| compound | space group | theory | average electron effective mass [m₀] |
|---|---|---|---|
| BaAs2S4 | No. 1 | ML-HSE06 with spin-orbit coupling where it matters, over all directions | 0.8 |
| KAg3Ru2(SO4)6 | No. 2 | ML-r2SCAN meta-GGA | 28 |
| CsIn2AgBr2Cl2F4 | No. 2 | ML-r2SCAN meta-GGA | 0.5 |
| Li7N2F | No. 65 | ML-r2SCAN meta-GGA | 0.4 |
| K2CdF4 | No. 139 | ML-r²SCAN+rVV10 | 0.6 |
| C6H8O2AuN2 | No. 12 | ML-r²SCAN+rVV10 | 2.3 |
| AgBiZr2S6 | R-3 | ML-r²SCAN, without spin-orbit coupling, over all directions | 0.9 |
| Sr2NiIrO6 | No. 225 | ML-r²SCAN+U | 2.8 |
| Li4CaSb2 | No. 141 | ML-r2SCAN meta-GGA | 0.4 |
| Ca2ScNbO6 | No. 1 | ML-r2SCAN meta-GGA | 1.9 |
| Ba4Sc2Hf2O11 | No. 46 | ML-r2SCAN meta-GGA | 0.9 |
| Rb2Mo2O7 | No. 164 | ML-r²SCAN+U | 7 |